1. non-crystalline silicon yttrium oxynitride (Y/(Si+Y) = 0.11, N/(N+O) = 0.67): ML-r2SCAN+rVV10 (remark: a learned potential made the glass) Young's modulus 181 GPa
2. La2Pd3CuSi4 (P-4m2): ML-HSE06 predicted band gap 0.00 eV
3. non-crystalline La0.62Hf0.33Zr0.05O1.69: ML-r2SCAN+rVV10 (remark: a learned potential made the glass) Young's modulus 97 GPa
4. tetragonal copper magnesium manganese oxide (CuMg30MnO32) (P4/mmm, tetragonal): ML-r2SCAN formation energy -2.87 eV/atom
5. trigonal Br6Rb2Te (P-31m, trigonal): ML-r2SCAN+D4 bulk modulus 12.8 GPa
6. Fm-3m palladium(110)/Fm-3m niobium nitride (100): ML-r2SCAN+rVV10 (remark: this method failed a lab check) work of separation 2.98 J/m²
7. tetragonal yttrium tin antimonide (Y4Sn2Sb) (I-42d, tetragonal), (211) face: ML-r2SCAN+rVV10 surface energy 1.20 J/m2
8. hexagonal B2Na3O10TaY2 (P6_3mc, hexagonal), zirconium substitutional on yttrium: ML-DD-RSH-CAM (remark: further charges may be stable) transition level above valence band (+1/0) 6.23 eV
9. iridium(110)/antimonene monolayer: ML-r2SCAN+rVV10 unrelaxed work of separation 3.72 J/m²
10. trigonal BaO6TeTi (P312, trigonal): ML-HSE06 electronic permittivity 3.46
11. monoclinic beryllium chromium oxide (Be31CrO32) (Cm, monoclinic), oxygen vacancy defect: ML-DD-RSH-CAM (remark: further charges may be stable) transition level above valence band (0/-1) 5.02 eV
12. Lu2ReIr3 (P63/mmc): ML-r2SCAN resistivity at 300 K 43.8 μΩ cm